Surrogate-model predictions

- 4H-SiC, Pt occupying one C site next to an extra F atom between lattice sites: ML-predicted HSE06 binding energy of the complex formed via Pt_C(-1) + F_i(-1) → Pt_C–F_i(-2) 0.45 eV
- alpha-Al2O3 (R-3c), one Na atom in place of a host Al atom paired with an interstitial Cr atom at nearest-neighbour distance: estimated HSE06 (remark: shallow levels aren't counted) +2/+1 charge-state transition energy above the VBM 0.66 eV
- wurtzite GaN, Hf replacing a Ga atom paired with a Cl_i interstitial: estimated HSE06 complex binding energy with E_F at the valence band's top -0.13 eV
- orthorhombic Si2N2O, complex of a N atom occupying an O site and a Si vacancy: ML-HSE06 binding energy (positive if they attract) (Fermi level at mid-gap) 0.54 eV
- monoclinic ZrO2, Cr at an interstitial site as a nearest neighbour of one Ga atom in place of a host Zr atom: ML-estimated HSE06 (remark: shallow levels aren't counted) thermodynamic 0/-1 level above the valence band 4.2 eV
- GaAs, Fe_Ga–V_Ga pair with charge -1, zinc-blende: ML-predicted r2SCAN activation energy for migration 2.13 eV
- silicon, Mo on Si's site next to Te on Si's site: surrogate HSE06 (remark: shallow levels aren't counted) +2/+1 ionization level above the VBM 0.71 eV
- zinc-blende AlAs, nearest-neighbor pair of a Na_i interstitial and iodine substituting for arsenic: ML-HSE06 energy gain upon I_As(0) + Na_i(+1) + 2 e⁻ → I_As–Na_i(-1) 0.27 eV
- bulk hexagonal BN, Li substituting for B as a nearest neighbour of the N monovacancy: ML-estimated HSE06 fixed-charge binding energy for Li_B(-2) + v_N(+1) → Li_B–v_N(-1) 5.33 eV
- CdTe, F(Te) diffusing via V(Te) in the +1 charge state, zinc-blende: ML-estimated HSE06 rate-limiting migration barrier 1.71 eV
- wurtzite AlN, As on N's site next to Ca on Al's site: ML-HSE06 (remark: shallow levels aren't counted) transition level above valence band (+5/+4) 0.04 eV
- rutile SnO2 (P42/mnm), 1NN complex of Sc occupying one Sn site with Sr occupying one Sn site: estimated HSE06 binding energy of the complex formed via Sc_Sn(-1) + Sr_Sn(-2) → Sc_Sn–Sr_Sn(-3) -0.76 eV